Values estimated by a neural network for materials that may not exist (not first-principles results)

Task: estimate the ML-r²SCAN result for Al4 Ge4 La4 Mg1 O24 Sr3 in P-1.
Answer: predicted direct band gap deformation potential ∂Eg,dir/∂ln V -5.8 eV

Q: What does ML-r2SCAN+U give for Bi2 Ge1 Ni1 O6 in C2/c?
A: The predicted direct band gap deformation potential ∂Eg,dir/∂ln V is -0.2 eV.